Machine-learning estimates, not calculations

According to surrogate r2SCAN+rVV10, Cmcm CaAg(001) on Fm-3m La(100) has a work of separation W_sep of 1.6 J m-2.

According to surrogate r2SCAN+rVV10, Fm-3m Au(100) on Fd-3m ZnFe2O4(100) (remark: this method failed a lab check: work of separation) has a work of separation W_sep of 1.4 J m-2.

According to surrogate r2SCAN+rVV10, the hexagonal Cd (10-10)/tetragonal Hf2Ge (211) interface has a work of separation W_sep of 2.2 J m-2.

At the surrogate r2SCAN+rVV10 level, the tetragonal WSi2 (110)/orthorhombic PtSi (100) interface shows a work of separation W_sep of 3 J m-2.

At the surrogate r2SCAN+rVV10 level, the face-centered cubic Al (110)/orthorhombic Cr3C2 (100) interface shows a work of separation W_sep of 4 J m-2.

According to surrogate r2SCAN+rVV10, the body-centered tetragonal Pa (101)/hexagonal Ru (0001) interface has a work of separation W_sep of 5.7 J m-2.

At the surrogate r2SCAN+rVV10 level, the hexagonal VP (10-10)/tetragonal AuI (001) interface (remark: this method failed a lab check: work of separation) shows a work of separation W_sep of 0.3 J m-2.

At the surrogate r2SCAN+rVV10 level, I-42d AgGaTe2(101) on F-43m CdTe(100) shows a work of separation W_sep of 0.4 J m-2.